| Compound | Space group | System | Method | Remark | Result |
|---|---|---|---|---|---|
| ordered Li₀.₅K₁.₅F₃ | P4/nmm | - | ML-HSE06 | - | estimated E_gap with SO coupling 3.79 eV |
| In₂Ga₆Be | Fm3̄m | - | ML-r2SCAN | - | electronic DOS g(E_F) 0.344 per eV per atom |
| BaPbAl | R3̄m | - | ML-r2SCAN | - | Q_LSP (−ε′/ε″) at 633 nm 0.02 |
| CaAgSn₂ | I4/mmm | - | ML-r2SCAN | - | interband ε_2 at 1.25 eV 42.1 |
| KLuGeS₃ | P2₁/m | - | ML-r2SCAN+rVV10 | - | transverse contraction ratio 0.240 |
| TaNi₂TeP | P6̄m2 | - | ML-r2SCAN+rVV10 | - | v_m 2.52 km s⁻¹ |
| CoCaZnF6 | P-31c | - | ML-r2SCAN | - | Debye temperature (Θ_D) 408 K |
| CaTiGaAl2 | I4mm | - | ML-r2SCAN | - | C13 46 GPa |
| ZrNbCuNi₃Pt₃ | Fmmm | - | ML-r2SCAN | - | interband ε_2 at 2 eV 31.4 |
| In0.0625Ga0.9375As0.625Sb0.375/In0.5Al0.5As on InP(001) | - | - | ML-HSE06 with spin–orbit coupling | - | estimated E_g(In₀.₀₆₂₅Ga₀.₉₃₇₅As₀.₆₂₅Sb₀.₃₇₅) 0.61 eV |
| Ba₂Ge₃SeS₆ | Pnma | Cl_S, optimal growth conditions for forming the defect | ML-r2SCAN with HSE06 band edges | further charges may be stable | E_f(q = 0, E_F = E_VBM) 1.32 eV |
| Ba₆TeSe₅ | C2/m | absolute temperature 300 K | ML-r2SCAN+rVV10 | - | frequency ω at which the normalized cumulative κ_L reaches 50% 43.0 cm^-1 |
| NiCrTe₆ | P1̄ | - | ML-r2SCAN+rVV10 | - | highest plasma frequency ω_p in any direction 2.45 eV |
| ZrScRu4 | C2/m | - | ML-r2SCAN | - | transverse contraction ratio 0.344 |
| Zr12Be3N4 | I4/mcm | - | ML-r2SCAN | - | cohesive energy (E_coh) 6.09 eV/atom |
| melt-quenched amorphous Ti–Y–Mg–O (19.6 at.% Ti, 10.2 at.% Y, 7.9 at.% Mg and 62.3 at.% O) | - | - | ML-r2SCAN+rVV10 | a learned potential made the glass | mean cation coordination number 5.85 |
| Ba₉Y₂MgHg₃₀ | Cmmm | - | ML-r2SCAN | - | highest plasma frequency ω_p in any direction 3.06 eV |
| Zr₄CoGa₃ | Pmm2 | - | ML-r2SCAN | - | highest plasma frequency ω_p in any direction 2.99 eV |
| YMg₃P | I4mm | - | ML-r2SCAN | - | interband ε_2 at 1.5 eV 22.7 |
| EuCoN | P63/mmc | - | ML-r2SCAN | - | maximum local moment m_max 6.6 Bohr magnetons |
| Ag₂AlCrO₄ | P4/nbm | - | ML-HSE06 | - | electronic dipole polarizability 12.6 Å³ per formula unit |
| KCaCdBr₅ | C2/c | - | ML-r2SCAN+rVV10 | - | density of states effective mass of holes 5.2 m_e |
| RbAgZnTe₂ | Cmme | - | ML-r2SCAN+rVV10 | - | density of states effective mass of holes 0.90 m_e |
| melt-quenched amorphous Zr₂₂.₇Si₁₀.₇O₆₆.₇ | - | - | ML-r2SCAN+rVV10 | a learned potential made the glass | mean cation coordination number 5.60 |